Surrogate-model predictions

Calculations on the Ca_Al-In_Al complex in α-Al2O3 with ML-predicted HSE06 yield a binding energy (positive if they attract) (between neutral defects) of 0.15 eV. Calculations on the interstitial F atom [+1] in Si2N2O (orthorhombic) with estimated r2SCAN yield a diffusion barrier of 1.2 eV.